Learned estimates of DFT results for materials that may not exist

With ML-r2SCAN meta-GGA, we obtain for a (011)-oriented surface of YB₃O₆ in C2 an ionisation energy of 7.4 eV.
With ML-r2SCAN meta-GGA, we obtain for HfTa₂As₂Se in P-6m2 an estimated electronic band gap of 0.0 eV.
With ML-r2SCAN meta-GGA, we obtain for a (001)-oriented surface of Y₃Bi₂S₂ in C2/m an E_surf of 0.5 J/m2.
Calculations on LaTlZnO₆F₃ in P-1 with ML-r2SCAN meta-GGA yield an elastic shear modulus of 21 GPa.
Calculations on the AlGaN₂(10-10)/Gd₅Si₃ interface with ML-r2SCAN meta-GGA yield an interfacial energy per unit area (γ_int) of 0.2 J/m2.
Calculations on Fm-3m La(111) on Fm-3m Ir(111) with ML-r2SCAN+rVV10 (remark: this method failed a lab check) yield an interface separation energy of 4.3 J/m2.
Calculations on amorphous Ge₁₉S₃₈Se₄₃ with ML-r2SCAN meta-GGA (remark: a learned potential made the glass) yield a zero-frequency dielectric constant of 6.4.
Calculations on the (120) surface of Ca6Zn2Si3Au in Pna21 with ML-r2SCAN+rVV10 yield an E_surf of 0.9 J/m2.
Calculations on LiVMoF₆ in P-31c with ML-r2SCAN+U yield an effective mass of holes of 27 mₑ.
With ML-r2SCAN meta-GGA, we obtain for Mg₂Cu₃ in I4/mmm an estimated electronic band gap of 0.0 eV.
With ML-r2SCAN+U, we obtain for SrBe₂Si₂O₇ in Pmn2₁ an elastic shear modulus of 70 GPa.
With ML-r2SCAN meta-GGA, we obtain for a (101)-oriented surface of Fe₄CaGa in I422 an E_surf of 1.5 J/m2.
With ML-r2SCAN+rVV10, we obtain for Cs₃₁Cd₇GaBi₁₆ in I-4 (temperature: 300) an average LTC at room temperature excluding isotope scattering, from r2SCAN Boltzmann transport calculations of 0.24 W/mK.
Calculations on Na₂₃Nb₈O₃₂ in Cm with ML-r2SCAN meta-GGA yield an εs of 11.
Calculations on a (110)-oriented surface of Sm₂O₃ in Ia-3 (from the bulk band edges) with ML-HSE06 hybrid DFT (remark: 4f levels left out) yield an ionisation energy of 5.7 eV.
Calculations on Y3Hf2Ge4 in C2/m with ML-r2SCAN meta-GGA yield a bulk elastic modulus of 92 GPa.
With ML-r2SCAN meta-GGA, we obtain for the a-SiO₂/a-HfO₂ heterostructure with a ternary oxide interlayer of 50 cation% Ce and 50 cation% Tm (remark: a learned potential made the glass; this method failed a lab check; the HfO2 is largely crystalline) a threshold-voltage change (ΔVTH) of -0.38 V.
Calculations on a (201)-oriented surface of Hf₄MnAl₃Fe₆Co₂ in P4/mmm with ML-r2SCAN meta-GGA yield an E_surf of 2.3 J/m2.
With ML-r2SCAN+rVV10 with HSE06 band edges, we obtain for SrF₂(111) (Fm-3m) on top of Mg₂Ge(110) (Fm-3m), fit 2 a barrier height for holes going from SrF₂ to Mg₂Ge of -6.8 eV.
Calculations on the interface of β-Al₀.₇₅In₀.₅Ga₀.₇₅O₃ with β-Ga₂O₃ on a (−201) β-Al₁.₅Ga₀.₅O₃ substrate with an ML model of a dielectric-dependent hybrid + SOC (remark: this method failed a lab check) yield a barrier height for electrons going from β-Al₀.₇₅In₀.₅Ga₀.₇₅O₃ to β-Ga₂O₃ of -0.1 eV.
Calculations on KNS2O4F2 in P21/c with ML-r2SCAN meta-GGA yield a bulk elastic modulus of 12 GPa.
With ML-r2SCAN meta-GGA, we obtain for MgTaRhIr in F-43m a ΔEf of -0.6 eV per atom.
Calculations on MnPt₅Si in P-1 with ML-r2SCAN meta-GGA yield a bulk resistivity at room temperature of 23 uOhm cm.
Calculations on a (201)-oriented surface of Mn₂CuS₆ in C2/m with ML-r2SCAN+rVV10 yield an E_surf of 0.4 J/m2.